Estimated by a model fitted to DFT

Crystal & Space group & Case & Method & Remark & Result \\
\hline
alpha-quartz silica & - & F$_{i}$-N$_{i}$ pair & ML-estimated hybrid DFT (HSE06) & shallow levels aren't counted & charge-state transition level (1-/2-) referenced to the VBM 4.99 eV \\
rutile tin dioxide & P4$_{2}$/mnm & Ge$_{Sn}$-N$_{i}$ pair & ML-estimated hybrid DFT (HSE06) & - & pairing energy for Fermi energy at the valence band edge (isolated defects minus complex) 0.51 eV \\